crystal & symmetry & system & theory & remark & result \\
\hline
BiSnNi6 & Cm & - & ML-DFT (r2SCAN) & - & imaginary part of the dielectric constant due to interband transitions at 0.5 eV 76 \\
BiNi3N & Cmcm & - & ML-DFT (r2SCAN) & - & elastic tensor component C13 96 GPa \\
Hf3Rh8Sn & R3m & - & ML-DFT (r2SCAN) & - & longitudinal acoustic velocity 5.01 km/s \\
Tl2ZrP2O8 & P-3 & - & ML-DFT (r2SCAN) & - & valence-band density-of-states effective mass 12.2 m0 \\
P4/nmm ThOTe(001) on R-3m RbErS2(0001) & - & - & ML-r2SCAN+rVV10 with HSE06 band edges & 4f levels left out & electron barrier from RbErS2 into ThOTe -3.14 eV \\
MgPbS2O8 & P-1 & - & ML-r2SCAN shifted to the HSE06 gap & - & Abbe number 50.9 \\
Au8GaSc2 & C2/m & - & ML-DFT (r2SCAN) & - & luminous transmittance T_lum for a 10 nm thin film 23.9 % \\
Al4MnZnS8 & C2 & - & ML-r2SCAN shifted to the HSE06 gap & - & theoretical maximum power conversion efficiency of a 0.5 μm thick solar cell from direct absorption 0.0 % \\
cubic SrN2O6(100) on hexagonal PrBr3(10-10) & - & - & ML-r2SCAN+rVV10 & - & interfacial dipole -0.12 eV \\
CuEr2KSe4 & Cmcm & - & ML-DFT (r2SCAN) & - & elastic tensor component C44 20.4 GPa \\
Mg2Cu2O3 & Pm & neutral O vacancy (V_O) & ML-DFT (r2SCAN) & - & change in net magnetic moment per vacancy 0.001 Bohr magnetons \\
IrNbHf & I4/mmm & - & ML-DFT (r2SCAN) & probably metallic, and in good metals electrons carry most of the heat & κ_ph,min 0.741 W/m-K \\
GaNi2Zn & I4/mmm & - & ML-DFT (r2SCAN) & - & imaginary part of the dielectric constant due to interband transitions at 2 eV 10.3 \\
ThV2Rh20 & Fd-3m & - & ML-DFT (r2SCAN) & - & Fermi-level density of states 0.96 per eV per atom \\
AuLaSrSe2S & Cmcm & - & ML-r2SCAN+rVV10 & - & predicted smallest same-k valence-to-conduction gap with SOC 1.60 eV \\
Mg4TeSe2S & P-4m2 & - & ML-r2SCAN+rVV10 shifted to the HSE06 gap & - & predicted blueshift of the absorption onset from the bandgap 0.553 eV \\
ScEr3S6 & P21/m & - & ML-r2SCAN+rVV10 shifted to the HSE06 gap & - & refractive index along the c axis at 589 nm 2.77 \\
U2Mg8Sr3N4O11 & P-1 & - & ML-DFT (r2SCAN) & - & mass per unit volume 5.34 g/cm³ \\
ZnGa6Sn4Au & Fmmm & - & ML-DFT (r2SCAN) & - & density of states at the Fermi level with spin-orbit coupling 0.391 per eV per atom \\
Mg30MnVO32 & P4/mmm & - & ML-r2SCAN+U and HSE06 & - & infrared intensity sum 38106 km/mol \\
ScY2Ag3Te6 & C2/m & - & ML-r2SCAN+SOC & - & SOC-induced valence-band spin splitting 0.00 meV \\
InNi2MnN & P4/mmm & - & ML-DFT (r2SCAN) & - & real permittivity ε′ at 633 nm 3.2 \\
WTiC2 & P4/mmm & - & ML-DFT (r2SCAN) & - & product of bulk resistivity and mean free path (ρ_0λ) along the optimal axis 7.1 ×10⁻¹⁶ Ω m² \\
BiGaMg14 & Cm & - & ML-DFT (r2SCAN) & - & v_F,rms 7.62 ×10⁵ m/s \\